# ML estimates for known or invented materials (not calculations)

According to ML-r2SCAN, BaU$_{2}$O$_{6}$ in #62 has a static dielectric constant of 19.
At the ML-r²SCAN+U level, K₂UBr₆ in P2₁/c shows a shear modulus of 5 GPa.
According to ML-r2SCAN, NaSr$_{3}$Zn$_{3}$(LaO$_{3}$)$_{3}$F$_{4}$ in #160 (remark: without LO-TO splitting) has a highest zone-center phonon frequency of 624 cm-1.
At the ML-r²SCAN+rVV10 level, a-Si-Al-H-N (33 at.% Al, 16 at.% H and 13 at.% N, balance Si, density 2.413 g/cm³) (remark: a learned potential made the glass) shows a formation energy of -0.2 eV/atom.
According to ML-r2SCAN, Ba$_{6}$Ca$_{2}$As$_{2}$Te$_{5}$ in #166 has a static dielectric constant of 14.
At the ML-r²SCAN+rVV10 level, amorphous zinc gallium hafnium oxide (Zn$_{0.6}$Ga$_{0.35}$Hf$_{0.05}$O$_{1.225}$) (remark: a learned potential made the glass) shows a density of 5.7 g/cm³.
At the ML-r²SCAN+rVV10 level, SrAl$_{2}$Te$_{4}$ in #82 shows a static dielectric constant of 12.
At the ML-PBEsol level, Mg$_{2}$Sc$_{2}$Cu$_{3}$Pd in #12 shows an estimated band gap of 0.0 eV.
According to ML-r²SCAN with HSE06 band edges, a native N interstitial (N$_{\mathrm{i}}$) in NbSi$_{4}$N$_{7}$ in #216 (remark: further charges may be stable) has a transition level above valence band (+1/0) of 1.2 eV.
At the ML-r2SCAN level, the (112) surface plane of Zn$_{2}$CoB$_{2}$ in #71 shows a work function of 4.7 eV.
At the ML-HSE06 + SOC level, the InAs$_{0.375}$P$_{0.625}$/Al$_{0.375}$Ga$_{0.625}$As$_{0.0625}$Sb$_{0.9375}$ heterojunction, pseudomorphic on GaSb(001) (remark: this method failed a lab check) shows a hole barrier from the first layer into the second of -0.5 eV.
According to ML-r2SCAN, Zr$_{2}$CN in #141 has a bulk modulus of 248 GPa.